These calculated values have been blurred a little, so none is exact

approximate HSE predicts that a nearest-neighbor S<sub>O</sub>–V<sub>O</sub> pair in α-quartz silicon dioxide (P3<sub>2</sub>21) has a transition level above valence band (0/-1) of 7.53 eV.
approximate HSE gives a nearest-neighbor Na<sub>Ca</sub>–O<sub>F</sub> pair in calcium difluoride (Fm-3m) (remark: the host may rearrange around Na_Ca–O_F(+1); the host may rearrange around Na_Ca–O_F(0)) a transition level below conduction band (+1/0) of 7.4 eV.
approximate HSE predicts that a nearest-neighbor B<sub>Si</sub>–Se<sub>Si</sub> pair in diamond cubic elemental silicon (Fd-3m) has a binding energy (positive if they attract) (B_Si(-1) + Se_Si(+1) → B_Si–Se_Si(0)) of -0.04 eV.
approximate HSE gives a nearest-neighbor Ge<sub>Ga</sub>–V<sub>N</sub> pair in wurtzite gallium(III) nitride (P6<sub>3</sub>mc) a binding energy (positive if they attract) (Ge_Ga(+1) + v_N(0) → Ge_Ga–v_N(+1)) of -0.03 eV.
approximate r²SCAN gives N migration by the interstitial mechanism in MgO (Fm-3m) (rock-salt, charge -1) a migration barrier (in all three dimensions) of 1.32 eV.
approximate r²SCAN predicts that Si<sub>i</sub> migration in zinc-blende ZnTe (charge state 0) has a migration barrier (in all three dimensions) of 1.07 eV.
approximate HSE gives a nearest-neighbor C<sub>N</sub>–Hf<sub>Si</sub> pair in β-trisilicon tetranitride (remark: some electrons of C_N–Hf_Si(-2) may be the host's own) a binding energy (positive if they attract) (C_N(-1) + Hf_Si(-1) → C_N–Hf_Si(-2)) of -0.66 eV.
approximate HSE gives a nearest-neighbor Hf<sub>Al</sub>–V<sub>La</sub> pair in rhombohedral perovskite lanthanum aluminum oxide a transition level above valence band (-1/-2) of 0.97 eV.
approximate HSE gives a nearest-neighbor N<sub>P</sub>–S<sub>P</sub> pair in cubic gallium(III) phosphide (remark: the host may rearrange around N_P–S_P(-1)) a transition level below conduction band (+1/-1) of 0.28 eV.
approximate r²SCAN gives Ar<sub>i</sub> migration in tetragonal stannous oxide (charge state 0) (remark: The lowest form's or the saddle's largest moves, in the smaller cell and then in HSE06, add up to over 0.8 Å, so HSE06's value is less sure) a migration barrier (within the (0 0 1) plane) of 0.23 eV.
approximate HSE predicts that O on C's site next to interstitial N in 4H-SiC (P63mc) (remark: O_C–N_i(+1) can rearrange into a lower defect; O_C–N_i can rearrange into a lower defect; N_i can rearrange into a lower defect) has a binding energy (positive if they attract) (Fermi level at the valence band's top) of -0.2 eV.
approximate HSE gives a nearest-neighbor V<sub>O</sub>–V<sub>O</sub> pair in A-type lanthanum(III) oxide a binding energy (positive if they attract) (v_O(-2) + v_O(0) → v_O–v_O(-2)) of 0.22 eV.
approximate HSE gives Be on In's site next to Zn on In's site in zinc-blende InP (F-43m) a binding energy (positive if they attract) (Be_In(-1) + Zn_In(-1) → Be_In–Zn_In(-2)) of -0.36 eV.
approximate HSE predicts that a nearest-neighbor Al<sub>Si</sub>–P<sub>Si</sub> pair in zircon-type hafnium orthosilicate has a binding energy (positive if they attract) (Al_Si(0) + P_Si(+1) → Al_Si–P_Si(+1)) of -0.14 eV.
approximate HSE gives C on O's site next to Ga on Al's site in α-Al2O3 (R-3c) (remark: C_O–Ga_Al(+6) may not be converged; C_O(+6) may not be converged) a binding energy (positive if they attract) (C_O(+6) + Ga_Al(0) → C_O–Ga_Al(+6)) of -0.11 eV.
approximate r²SCAN predicts that silicon-vacancy-assisted migration of silicon-site phosphorus in fluorite-type cobalt disilicide has a migration barrier (in all three dimensions) of 2.2 eV.
approximate HSE predicts that a nearest-neighbor F<sub>O</sub>–H<sub>i</sub> pair in wurtzite zinc(II) oxide (remark: F_O–H_i(+2) is lower with its parts further apart) has a binding energy (positive if they attract) (F_O(+1) + H_i(+1) → F_O–H_i(+2)) of -0.22 eV.
approximate HSE gives a nearest-neighbor V<sub>O</sub>–V<sub>O</sub> pair in C-type scandium(III) oxide a binding energy (positive if they attract) (v_O(0) + v_O(0) → v_O–v_O(0)) of 0.13 eV.
approximate HSE gives La on Hf's site next to interstitial Li in monoclinic HfO2 (P21/c) a transition level above valence band (+2/+1) of 0.31 eV.
approximate HSE predicts that Li on Al's site next to Ti on Al's site in wurtzite AlN (P63mc) has a binding energy (positive if they attract) (Li_Al(-2) + Ti_Al(0) → Li_Al–Ti_Al(-2)) of 0.17 eV.
approximate r²SCAN predicts that La<sub>i</sub> migration in rhombohedral lithium metatantalate (charge state +3) has a migration barrier (within the (0 0 1) plane) of 5.2 eV.
approximate HSE gives a nearest-neighbor O<sub>N</sub>–O<sub>N</sub> pair in h-boron nitride (P6<sub>3</sub>/mmc) a transition level above valence band (0/-1) of 4.98 eV.
approximate r²SCAN predicts that B migration by the vacancy mechanism in TiC (Fm-3m) (rock-salt, on C's site, paired with a vacancy of C) has a migration barrier (in all three dimensions) of 1.85 eV.
approximate HSE predicts that a nearest-neighbor Ga<sub>As</sub>–Ga<sub>As</sub> pair in zinc-blende gallium(III) arsenide (F-43m) has a binding energy (positive if they attract) (Ga_As(0) + Ga_As(0) → Ga_As–Ga_As(0)) of 0.04 eV.
approximate HSE predicts that a nearest-neighbor Cl<sub>S</sub>–N<sub>S</sub> pair in 2H-tungsten disulphide (P6<sub>3</sub>/mmc) (remark: at or just beyond a band edge in HSE06) has a transition level above valence band (0/-1) of 1.44 eV.
approximate HSE gives N on O's site next to Nb on Sn's site in rutile SnO2 (P42/mnm) a binding energy (positive if they attract) (N_O(-1) + Nb_Sn(+1) → N_O–Nb_Sn(0)) of 1.02 eV.
approximate HSE gives a nearest-neighbor Si<sub>Ga</sub>–V<sub>Ga</sub> pair in CuAu-I ordered InGaAs<sub>2</sub> (an ordered alloy) (remark: Si_Ga–v_Ga can rearrange into a lower defect; v_Ga can rearrange into a lower defect) a binding energy (positive if they attract) (between neutral defects) of 0.62 eV.
approximate HSE gives interstitial O next to interstitial O in InGaZnO4 (P2/m) (an ordered alloy) a binding energy (positive if they attract) (Fermi level at mid-gap) of -0.17 eV.
approximate r²SCAN predicts that C<sub>i</sub> migration in anatase titania (charge state +4) has a migration barrier (in all three dimensions) of 1.16 eV.
approximate r²SCAN gives In migration by the interstitial mechanism in WSe2 (P63/mmc) (bulk 2H, charge +1) (remark: r2SCAN's barrier changed by -0.24 eV from the smaller supercell to the larger, so it may not be converged in the cell's size) a migration barrier (within the (0 0 1) plane) of 1.24 eV.
approximate HSE gives a nearest-neighbor Ga<sub>Ge</sub>–In<sub>Ge</sub> pair in diamond-cubic germanium (Fd-3m) a transition level below conduction band (-1/-2) of 0.63 eV.
approximate HSE predicts that a nearest-neighbor F<sub>O</sub>–V<sub>Hf</sub> pair in hafnium zirconate (Pc) (an ordered alloy) (remark: the host may rearrange around F_O–v_Hf(0); F_O–v_Hf can rearrange into a lower defect; v_Hf(0) can rearrange into a lower defect; the host may rearrange around v_Hf(0); v_Hf can rearrange into a lower defect) has a binding energy (positive if they attract) (between neutral defects) of 4.36 eV.